Learned estimates of DFT results for possibly hypothetical materials

With an ML model of the study of adsorption in HSE06 (starting from r²SCAN's structures), we obtain for monoclinic O7 Si3 Zn1 (100) (P2₁/m, monoclinic) a ΔE_F* (HSE06) of 2.17 eV. Calculations on orthorhombic C1 Pd8 Ta4 (010) (Cmmm, orthorhombic) with ML-RPBE yield an energy of hydrogen adsorption with the revised Perdew–Burke–Ernzerhof (RPBE) functional of -0.28 eV. With an ML model of the study of adsorption in HSE06 (starting from r²SCAN's structures), we obtain for tetragonal Ca1 O3 Si1 (100) (I4₁/a, tetragonal) a ΔE_F* (HSE06) of 0.39 eV. Calculations on tetragonal Au3 Ba1 Ga4 La1 Rh1 (103) (P4mm, tetragonal) with an ML model of the study of adsorption in HSE06 (starting from r²SCAN's structures) yield a ΔE_H* (HSE06) of -0.39 eV. Calculations on monoclinic Au2 Ca2 Rh2 Sb5 (121) (P2₁/m, monoclinic) with ML-RPBE yield an energy of oxygen adsorption with the revised Perdew–Burke–Ernzerhof (RPBE) functional of 0.26 eV. With ML-RPBE, we obtain for the (001) surface of NdCoAl4 (Pmma) an energy of hydrogen adsorption with the revised Perdew–Burke–Ernzerhof (RPBE) functional of -0.59 eV. With an ML model of the study of adsorption in HSE06+D4 (starting from r²SCAN+rVV10's structures), we obtain for half-Heusler LiMgAs (110) a HSE06-D4 adsorption energy of CO of -0.44 eV. Calculations on trigonal Au6 Bi2 Sn1 (10-10) (P-3m1, trigonal) with ML-RPBE yield a COOH adsorption energy using the revised PBE functional of Hammer, Hansen and Nørskov of 0.06 eV.